# Properties predicted by machine learning for materials that may not exist (not simulated directly)

compound	functional	remark	electron barrier [eV]
WO3 (001) contacted by Au (111), lattice match 2	ML-r2SCAN+rVV10 with HSE06 band edges	this method failed a lab check	-0.34